# ML estimates for materials that may not exist

- AlTe (P63/mmc), Al and Te on each other's sites, charge: 0: ML-r2SCAN+rVV10 formation energy of a pair of neighbouring anti-site defects 3.8 eV
- BaCd$_{2}$ (P6/mmm, no. 191), single Cd ↔ Ba site swap, charge: 0: ML-r²SCAN formation energy of a pair of neighbouring anti-site defects 2.1 eV
- AuNi$_{7}$ (Fm$\bar{3}$m, no. 225), single Au ↔ Ni site swap, charge: 0: ML-r²SCAN formation energy of a pair of neighbouring anti-site defects -0.1 eV
- MgMoO$_{4}$ (magnesium molybdate) (P2/c, no. 13), single Mg ↔ Mo site swap, charge: 0: ML-r²SCAN formation energy of a pair of neighbouring anti-site defects 4.2 eV
- Bi$_{3}$Nb$_{5}$ (I4/mcm, no. 140), single Bi ↔ Nb site swap, charge: 0: ML-r²SCAN formation energy of a pair of neighbouring anti-site defects 2.2 eV
- Cu$_{5}$Pd$_{4}$SrTe$_{4}$ (Amm2, no. 38), single Cu ↔ Pd site swap, charge: 0: ML-r²SCAN formation energy of a pair of neighbouring anti-site defects 0.3 eV
- CuLi$_{2}$O$_{12}$V$_{4}$ (P$\bar{1}$, no. 2), single Li ↔ Cu site swap, charge: 0: ML-r²SCAN formation energy of a pair of neighbouring anti-site defects 0.6 eV
- NNb$_{2}$Tl (P6$_{3}$/mmc, no. 194), single Tl ↔ Nb site swap, charge: 0: ML-r²SCAN formation energy of a pair of neighbouring anti-site defects 3.4 eV